ML-DD-RSH-CAM predicts that W at the As position in GaAsO4 (P3_121, no. 152) (remark: further charges may be stable) has a transition level above valence band (+1/0) of 6.33 eV.
ML-DD-RSH-CAM gives Y on As's site in As2O5 (P41212) (remark: further charges may be stable) a transition level above valence band (+1/0) of 2.00 eV.
ML-HSE06 hybrid DFT predicts that Al on Zn's site in CdZn4Te4Se (Imm2) (remark: further charges may be stable) has a transition level above valence band (+1/0) of 2.02 eV.
ML-r2SCAN with HSE06 band edges gives Cl at the O position in ZnMn2Y6O12 (P2_1/c, no. 14) (remark: further charges may be stable) a transition level above valence band (+1/0) of 3.20 eV.
ML-HSE06 hybrid DFT predicts that a Ge-on-Se antisite in GeSe2O6 (P-3, no. 147) (remark: further charges may be stable) has a transition level above valence band (+1/0) of 1.74 eV.
ML-r2SCAN with HSE06 band edges predicts that a native N interstitial in MgC2N2 (P-43m, no. 215) (remark: further charges may be stable) has a transition level above valence band (+1/0) of 1.79 eV.
ML-HSE06 hybrid DFT predicts that a Ga-on-P antisite in Ga7ScP8 (Fdd2, no. 43) (remark: further charges may be stable) has a transition level above valence band (+1/0) of 0.57 eV.
ML-r2SCAN with HSE06 band edges predicts that interstitial Si in Si (P63/mmc) (remark: further charges may be stable) has a transition level above valence band (+1/0) of 0.42 eV.
ML-DD-RSH-CAM predicts that Fe at the Mg position in Al3Mg3Ge2SbO14 (P321, no. 150) (remark: further charges may be stable) has a transition level above valence band (+1/0) of 4.49 eV.
ML-HSE06 hybrid DFT gives Mg at the Ga position in AlGa2N3 (Imm2, no. 44) (remark: further charges may be stable) a transition level above valence band (+1/0) of 0.01 eV.
ML-r2SCAN with HSE06 band edges predicts that P at the Si position in HgCu2SiSe2S2 (Fmm2, no. 42) (remark: further charges may be stable) has a transition level above valence band (+1/0) of 1.26 eV.
ML-r2SCAN with HSE06 band edges gives Cu on Be's site in Cu2BeMoO6 (I4/m) (remark: further charges may be stable) a transition level above valence band (+1/0) of 0.96 eV.
ML-r2SCAN with HSE06 band edges predicts that O at the F position in AlF3 (R-3c, no. 167) (remark: further charges may be stable) has a transition level above valence band (+1/0) of 2.10 eV.
ML-DD-RSH-CAM predicts that a native Sn interstitial in SnAl2O5 (Cmcm, no. 63) (remark: further charges may be stable) has a transition level above valence band (+1/0) of 5.99 eV.
ML-HSE06 hybrid DFT gives Co at the Li position in InLi3N2 (Ibam, no. 72) (remark: further charges may be stable) a transition level above valence band (+1/0) of 1.90 eV.
ML-r2SCAN with HSE06 band edges predicts that P on C's site in GeC (R3m) (remark: further charges may be stable) has a transition level above valence band (+1/0) of 2.54 eV.